| crystal | functional | remark | formation energy [eV/atom] |
|---|---|---|---|
| amorphous Sb32Y30Al22Mg16 oxide | ML-r²SCAN | a learned potential made the glass | -2.83 |
| amorphous Sb52Y25Ti23 oxynitride with 32% N | ML-r²SCAN | a learned potential made the glass | -1.93 |
| non-crystalline Se0.37Tl0.26Ge0.21Te0.16 | ML-r²SCAN+D3 | a learned potential made the glass | -0.29 |
| non-crystalline silicon scandium tantalum oxynitride (Si0.49Sc0.26Ta0.25O1.402N0.395) | ML-r²SCAN | a learned potential made the glass | -2.64 |
| non-crystalline Se0.93As0.07 | ML-r²SCAN+D3 | a learned potential made the glass | 0.07 |
| non-crystalline La0.43Si0.3Sc0.27O1.65 | ML-r²SCAN | a learned potential made the glass | -3.47 |
| non-crystalline S0.58As0.32Sb0.1 | ML-r²SCAN+D3 | a learned potential made the glass | -0.09 |
| amorphous Si43Al32Ta25 oxide | ML-r²SCAN | a learned potential made the glass | -2.97 |
| non-crystalline silicon scandium oxynitride (Si0.7Sc0.3O1.023N0.551) | ML-r²SCAN | a learned potential made the glass | -2.41 |
| non-crystalline silicon tantalum oxynitride (Si0.74Ta0.26O1.471N0.439) | ML-r²SCAN | a learned potential made the glass | -2.39 |
| amorphous As75Ta25 oxynitride with 35% N | ML-r²SCAN | a learned potential made the glass | -1.57 |
| non-crystalline Te0.64Se0.21Bi0.15 | ML-r²SCAN+D3 | a learned potential made the glass | -0.03 |
| non-crystalline magnesium silicon oxynitride (Mg0.58Si0.42O1.015N0.27) | ML-r²SCAN | a learned potential made the glass | -2.50 |
| non-crystalline Si0.66Al0.2La0.14O1.83 | ML-r²SCAN | a learned potential made the glass | -3.08 |
| non-crystalline Si0.47Y0.27Al0.14Ta0.12O1.86 | ML-r²SCAN | a learned potential made the glass | -3.18 |
| non-crystalline silicon yttrium oxynitride (Si0.88Y0.12O1.689N0.167) | ML-r²SCAN | a learned potential made the glass | -2.80 |